| Formula | Symmetry | System | Functional | Remark | Result |
|---|---|---|---|---|---|
| Li3Ca3CuGe5Pt3 | Cm, monoclinic | - | ML-r²SCAN | - | plasma frequency 4.4 eV |
| monolayer Sb2Te3 on Os(10-10) | - | - | ML-r²SCAN+rVV10 | - | unrelaxed work of separation 3.4 J/m² |
| MgAl2H4C15S14 | P-3m1, trigonal | - | ML-HSE06 | - | predicted band gap 2.6 eV |
| Y2Mg6Ga | P6/mmm | - | ML-r²SCAN | - | shear modulus 29 GPa |
| Ca3Zr3SiGe2O15 | P212121 | Ca migration by the vacancy mechanism, charge: 2, path: the easiest | ML-r²SCAN on a learned potential's paths | - | migration barrier 1.6 eV |
| WFeB | Pnma, orthorhombic | (102)-oriented surface | an ML model of the study of adsorption in HSE06+D4 (starting from r²SCAN's structures) | - | adsorption energy of CO by HSE06+D4 -2.5 eV |
| W7H7P3 | Pca21, orthorhombic | - | ML-r²SCAN+rVV10 | - | formation energy -0.1 eV per atom |
| SrZrO3/CaHfO3, pseudomorphic on PbHfO3(001) | - | - | an ML model of a dielectric-dependent hybrid with spin–orbit coupling | this method failed a lab check | hole barrier from the first layer into the second -0.1 eV |
| W(110)/1L α-In2Se3 (tetrahedral In down) junction | - | - | ML-r²SCAN+rVV10 | - | unrelaxed work of separation 5.1 J/m² |
| Y4Si3S12 | R3c | S vacancy | ML-HSE06 | further charges may be stable | transition level above valence band (0/-1) 3.1 eV |
| a-Ta15.2Nb7Ga4.9Zr3.3O69.6 | - | - | ML-r²SCAN+rVV10 | a learned potential made the glass | Young's modulus 87 GPa |
| a-GeAsTe (atomic ratio Ge:As:Te = 32:46:22) | - | - | ML-r²SCAN+rVV10 | a learned potential made the glass | density 5.2 g/cm³ |
| BeVO2(AsO4) | P21/c, monoclinic | - | ML-HSE06 | - | electronic permittivity 3.3 |
| Zn on amorphous HfO2 | - | - | ML-r²SCAN | a learned potential made the glass | unrelaxed work of separation 0.8 J/m² |
| Na2LiCd12P9 | Cm, monoclinic | - | ML-r²SCAN+rVV10 | - | shear modulus 25 GPa |
| amorphous Ge48Te45Cr7 oxide | - | - | ML-r²SCAN+rVV10 | a learned potential made the glass | density 4.8 g/cm³ |
| β-Al0.75Ga1.25O3/β-In0.5Ga1.5O3 on β-Al1.25Ga0.75O3(001) | - | - | an ML model of a dielectric-dependent hybrid with spin–orbit coupling | this method failed a lab check | electron barrier from the first layer into the second -1.2 eV |
| GaSiPSe2 | Cc, monoclinic | - | ML-HSE06 | - | formation energy -0.5 eV per atom |
| Ga2SiO5 | Cmc21, orthorhombic | - | ML-r²SCAN | - | shear modulus 59 GPa |
| monolayer Bi2Te3 on Ta2Se | - | - | ML-r²SCAN+rVV10 with HSE06 band edges | this method failed a lab check | electron barrier -0.7 eV |
| Sr6Ca3Y4Be2O17 | C2, monoclinic | - | ML-r²SCAN | - | bulk modulus 111 GPa |
| CdCl2(0001) [R-3m] with a Cu(100) [Fm-3m] overlayer, fit 2 | - | - | ML-r²SCAN+rVV10 | this method failed a lab check | work of separation 0.4 J/m² |
| Cu(110)/1L HfS2 junction | - | - | ML-r²SCAN+rVV10 with HSE06 band edges | this method failed a lab check | electron barrier 0.3 eV |
| AlN(10-10) contacted by ZrVSi | - | - | ML-r²SCAN with HSE06 band edges | this method failed a lab check | electron barrier 2.5 eV |